Estimated by a model fitted to DFT

ML-predicted r²SCAN+rVV10 predicts that SrGa4(112) with a NbRh3(100) overlayer has a separation work of 3.63 J m⁻².

ML-predicted r²SCAN+rVV10 predicts that P63/mmc Ru(0001) on Fd-3m Si(110) (remark: this method failed a lab check: work of separation) has a separation work of 4.27 J m⁻².

ML-predicted r²SCAN+rVV10 gives Pm-3m YAg(110) on Pm-3n W(100) a separation work of 3.52 J m⁻².

ML-predicted r²SCAN+rVV10 gives BeS(110) with a Sr2SnS4(100) overlayer a separation work of 0.28 J m⁻².

ML-predicted r²SCAN+rVV10 gives Pmmn Ag3Sn(100) on P4/mmm MnPt(001) a separation work of 2.69 J m⁻².

ML-predicted r²SCAN+rVV10 predicts that MgTe(11-20) with an YGa2(11-20) overlayer (remark: this method failed a lab check: work of separation) has a separation work of 0.88 J m⁻².

ML-predicted r²SCAN+rVV10 predicts that Hf3Ge2(111) with a Pt(100) overlayer has a separation work of 5.73 J m⁻².

ML-predicted r²SCAN+rVV10 gives PrB6(111) with a Ru(0001) overlayer a separation work of 3.16 J m⁻².

ML-predicted r²SCAN+rVV10 predicts that P21/c As2S3(010) on Pnma ThSe2(001) has a separation work of 0.46 J m⁻².

ML-predicted r²SCAN+rVV10 gives tetragonal BaTiO3(100) with a PtTe(0001) overlayer (remark: this method failed a lab check: work of separation) a separation work of 0.55 J m⁻².

ML-predicted r²SCAN+rVV10 gives BaGeF6(01-12) with a V3Sb(110) overlayer (remark: this method failed a lab check: work of separation) a separation work of 1.58 J m⁻².

ML-predicted r²SCAN+rVV10 predicts that Au(110) with a Nb2Se3(10-1) overlayer has a separation work of 1.01 J m⁻².

ML-predicted r²SCAN+rVV10 predicts that hexagonal Co(0001) with a Ti2AlN(0001) overlayer has a separation work of 5.28 J m⁻².

ML-predicted r²SCAN+rVV10 gives PdCu3(110) with a ThN(111) overlayer a separation work of 3.65 J m⁻².

ML-predicted r²SCAN+rVV10 gives hexagonal La(0001) with a NdZn(100) overlayer a separation work of 2.03 J m⁻².

ML-predicted r²SCAN+rVV10 predicts that SrZnO2(001) with a NbB2(10-11) overlayer (remark: this method failed a lab check: work of separation) has a separation work of 1.47 J m⁻².

ML-predicted r²SCAN+rVV10 predicts that La2Si2O7(011) with an AlAs(110) overlayer has a separation work of 0.99 J m⁻².

ML-predicted r²SCAN+rVV10 gives MgAl2O4(111) with a TaN(10-10) (P-62m) overlayer (remark: this method failed a lab check: work of separation) a separation work of 3.89 J m⁻².

ML-predicted r²SCAN+rVV10 gives P-6m2 NbN(10-10) on C2/m TiO(20-1) a separation work of 3.82 J m⁻².

ML-predicted r²SCAN+rVV10 predicts that F-43m GaSb(110) on I4/mmm Ba2ZnN2(110) has a separation work of 0.98 J m⁻².

ML-predicted r²SCAN+rVV10 predicts that cubic ZrO2(111) with a Nd2O2Se(0001) overlayer has a separation work of 1.64 J m⁻².

ML-predicted r²SCAN+rVV10 gives Ta(110) with a Ta4N5(001) overlayer a separation work of 3.37 J m⁻².

ML-predicted r²SCAN+rVV10 predicts that Hf2N2S(0001) with a SrPd5(0001) overlayer (remark: this method failed a lab check: work of separation) has a separation work of 2.21 J m⁻².

ML-predicted r²SCAN+rVV10 predicts that GaGeTe(0001) with a Fe3Al2Si4(001) overlayer (remark: this method failed a lab check: work of separation) has a separation work of 0.89 J m⁻².

ML-predicted r²SCAN+rVV10 gives Na(110) in contact with HfSi(210) (remark: this method has passed no lab check, and failed one on pairs that react) an ideal work of separation (W_sep) of 1.08 J m⁻².

ML-predicted r²SCAN+rVV10 predicts that Im-3m Mo(110) on Pnnm NiSb2(010) has a separation work of 2.67 J m⁻².

ML-predicted r²SCAN+rVV10 predicts that KAuO2(001) with a RbYS2(0001) overlayer has a separation work of 0.02 J m⁻².

ML-predicted r²SCAN+rVV10 predicts that tetragonal YSi2(103) with a Zn(10-10) overlayer has a separation work of 1.29 J m⁻².

ML-predicted r²SCAN+rVV10 gives Cmcm SrSn(010) on I-42d CuAlSe2(101) (remark: this method failed a lab check: work of separation) a separation work of 0.86 J m⁻².

ML-predicted r²SCAN+rVV10 predicts that SrBi2O4(100) with a BaAg5(10-10) overlayer (remark: this method failed a lab check: work of separation) has a separation work of 0.66 J m⁻².

ML-predicted r²SCAN+rVV10 gives BaMoO3(100) with a CoB(210) overlayer a separation work of 2.35 J m⁻².

ML-predicted r²SCAN+rVV10 gives HoS(100) with a TiIr3(100) overlayer a separation work of 3.02 J m⁻².